# Machine-learning estimates for materials that may not exist (not simulated directly)

With ML-DFT-r2SCAN, we obtain for La2Ni2In3 in C2/m a 66 component of the elastic stiffness tensor in Voigt notation of 26.4 GPa.

Calculations on CH4Cr(CH3)O(PO4) in P21 with ML-r²SCAN+U+rVV10 yield a 66 component of the elastic stiffness tensor in Voigt notation of 16.1 GPa.

With ML-DFT-r2SCAN, we obtain for W2MoCr in P4/mmm a 66 component of the elastic stiffness tensor in Voigt notation of 131.5 GPa.

Calculations on Ti4RhRu3 in P4/mmm with ML-DFT-r2SCAN yield a 66 component of the elastic stiffness tensor in Voigt notation of 88.3 GPa.

With ML-DFT-r2SCAN, we obtain for CaZrPd in P4/nmm a 66 component of the elastic stiffness tensor in Voigt notation of 33.4 GPa.

Calculations on LiLa10YRh5Au in I-4 with ML-DFT-r2SCAN yield a 66 component of the elastic stiffness tensor in Voigt notation of 11.8 GPa.

With ML-r²SCAN+rVV10, we obtain for Ge2BiTe3 in P21/m a 66 component of the elastic stiffness tensor in Voigt notation of 14.9 GPa.

With ML-DFT-r2SCAN, we obtain for Sm2S4O11 in C2/c a 66 component of the elastic stiffness tensor in Voigt notation of 25.9 GPa.

Calculations on Co2GeTe4 in Pnma with ML-DFT-r2SCAN yield a 66 component of the elastic stiffness tensor in Voigt notation of 32.9 GPa.

With ML-DFT-r2SCAN, we obtain for BaCoIrGa2 in I-4m2 a 66 component of the elastic stiffness tensor in Voigt notation of 43.8 GPa.

Calculations on AlGaSbAsP2C2 in I-42d with ML-r²SCAN+rVV10 yield a 66 component of the elastic stiffness tensor in Voigt notation of 79.1 GPa.

Calculations on Cu2GeSe2S in Imm2 with ML-DFT-r2SCAN yield a 66 component of the elastic stiffness tensor in Voigt notation of 20.1 GPa.